A missing sulfur atom (VS) in SrCs2S2 (strontium cesium sulfide) (space group No. 141) was studied in ML-r²SCAN+rVV10 with HSE06 band edges (remark: further charges may be stable), where its transition level below conduction band (+1/0) equals 1.0 eV.

Samarium incorporated on the europium sublattice (SmEu) in Eu2S4O11 (space group No. 15) was studied in ML-r²SCAN with HSE06 band edges (remark: further charges may be stable; 4f levels left out), where its transition level below conduction band (+1/0) equals 1.5 eV.

Vanadium incorporated on the indium sublattice in InAl2As3 (indium aluminum arsenide) (space group No. 44) was studied in ML-r²SCAN with HSE06 band edges (remark: further charges may be stable), where its transition level below conduction band (+1/0) equals 2.0 eV.

Lithium incorporated on the calcium sublattice (LiCa) in CuYCaTeSe2 (space group No. 63) was studied in ML-r²SCAN+rVV10 with HSE06 band edges (remark: further charges may be stable), where its transition level below conduction band (+1/0) equals 1.6 eV.

Magnesium incorporated on the copper sublattice (MgCu) in Cu2InAlS4 (copper indium aluminum sulfide) (space group No. 82) was studied in ML-HSE06 (remark: further charges may be stable), where its transition level below conduction band (+1/0) equals 0.0 eV.

Nitrogen incorporated on the oxygen sublattice (NO) in PdTeO4 (space group No. 15) was studied in ML-HSE06 (remark: further charges may be stable), where its transition level below conduction band (+1/0) equals 2.1 eV.

Within ML-r²SCAN+rVV10 with HSE06 band edges, magnesium incorporated on the beryllium sublattice (MgBe) in K2BeS2 (potassium beryllium sulfide) (space group No. 72) (remark: further charges may be stable) is found to have a transition level below conduction band (+1/0) of 4.2 eV.

Tin incorporated on the indium sublattice (SnIn) in orthorhombic perovskite YInO3 was studied in ML-r²SCAN with HSE06 band edges (remark: further charges may be stable), where its transition level below conduction band (+1/0) equals 0.1 eV.

Thulium incorporated on the calcium sublattice (TmCa) in SrCa5O6 (strontium calcium oxide) (space group No. 12) was studied in ML-HSE06 (remark: further charges may be stable; 4f levels left out), where its transition level below conduction band (+1/0) equals 0.0 eV.

Within ML-r²SCAN+rVV10 with HSE06 band edges, vanadium incorporated on the indium sublattice in BiInS3 (bismuth indium sulfide) (space group No. 62) (remark: further charges may be stable) is found to have a transition level below conduction band (+1/0) of 1.5 eV.

Within ML-HSE06, praseodymium incorporated on the cadmium sublattice (PrCd) in stannite-type CdCu2GeTe4 (remark: further charges may be stable; 4f levels left out) is found to have a transition level below conduction band (+1/0) of 0.0 eV.

Interstitial Li in Li6NI3 (space group Ibca) was studied in ML-HSE06 (remark: further charges may be stable), where its transition level below conduction band (+1/0) equals 0.1 eV.

Within ML-DD-RSH-CAM, an interstitial hydrogen atom (H_{i}) in MoO3 (molybdenum oxide) (space group No. 33) (remark: further charges may be stable) is found to have a transition level below conduction band (+1/0) of 0.3 eV.

Within ML-r²SCAN with HSE06 band edges, Cl on O's site in Sc2Si2O7 (space group C2/m) (remark: further charges may be stable) is found to have a transition level below conduction band (+1/0) of 1.0 eV.

Within ML-r²SCAN+rVV10 with HSE06 band edges, bromine incorporated on the sulfur sublattice (BrS) in P2S7 (space group No. 14) (remark: further charges may be stable) is found to have a transition level below conduction band (+1/0) of 1.3 eV.

Within ML-HSE06, Sb on Mg's site in Mg3Sb2 (space group Ia-3) (remark: further charges may be stable) is found to have a transition level below conduction band (+1/0) of 0.5 eV.